Task: estimate the ML-r²SCAN with HSE06 band edges result for a Ga-for-Si substitution in trigonal N4Si3 (space group P31c, trigonal) (at the defect's most favorable μ limit) (remark: further charges may be stable).
Answer: E_form (EF at midgap) 0.40 eV

Q: What does ML-r2SCAN give for monoclinic IrN16P7 (space group Pm, monoclinic)?
A: The formation energy is -0.22 eV atom⁻¹.

Q: What does ML-r²SCAN+rVV10 give for the 1L MoSe2/ZrTe2 interface?
A: The rigid work of separation is 0.27 J m⁻².

Task: estimate the ML-r2SCAN result for trigonal F6GeIn2 (space group P-3m1, trigonal) (remark: without LO-TO splitting).
Answer: maximum zone-center phonon frequency (no LO-TO splitting) 576 cm-1

Q: What does ML-HSE06 give for a-Ge27Se18S55 (remark: a learned potential made the glass)?
A: The estimated band gap (tail states excluded) is 2.91 eV.

Q: What does ML-PBEsol give for orthorhombic CoDySb (space group Pnma, orthorhombic)?
A: The B0 is 110 GPa.

Q: What does ML-HSE06 on a learned potential's paths give for Nd vacancy migration in orthorhombic perovskite LuNdO3 (ion charge: 3, path: the easiest)?
A: The migration energy ΔEm is 3.30 eV.

Task: estimate the ML-r2SCAN result for tetragonal CoGe9Rh2 (space group P4/mmm, tetragonal).
Answer: plasma frequency ωp 3.78 eV

Task: estimate the ML-r2SCAN result for a film of YGa on AlGaN2 (000-1).
Answer: energy per unit interface area 0.68 J m⁻²

Q: What does ML-r²SCAN+rVV10 give for a-Si0.62Ca0.22Al0.16O0.78N0.613 (remark: a learned potential made the glass)?
A: The density ρ is 2.86 g/cm^3.

Q: What does ML-r²SCAN+rVV10 with HSE06 band edges give for a Co-for-Sc substitution in orthorhombic GaSc3Te6 (space group Cmc21, orthorhombic) (at the defect's most favorable μ limit) (remark: further charges may be stable)?
A: The E_form (EF at midgap) is 0.78 eV.

Task: estimate the ML-r2SCAN result for monoclinic AsNa2O3SSbSe (0 0 1) (space group P21/c, monoclinic).
Answer: γ_surf 0.19 J m⁻²